Surrogate-model predictions

| Compound | Space group | System | Functional | Binding energy for Al_Si(-1) + Au_C(+1) → Al_Si–Au_C(0) [eV] |
|---|---|---|---|---|
| 3C-SiC | F-43m | Al_Si-Au_C complex | ML-HSE06 | 1.26 |